Values estimated by a neural network for known or invented materials

* Mn3Rh4Sn in P4/mmm: ML-DFT-r2SCAN modulus of elasticity in shear 88 GPa
* Pd2RhSb in F-43m: ML-DFT-r2SCAN modulus of elasticity in shear 25.6 GPa
* monoclinic calcium beryllium selenide (Ca3BeSe4) in P2/m, no. 10: ML-DFT-r2SCAN modulus of elasticity in shear 32.6 GPa
* rhombohedral calcium yttrium tantalum oxide (Ca2Y3Ta3O14) in R-3m, no. 166: ML-DFT-r2SCAN modulus of elasticity in shear 100 GPa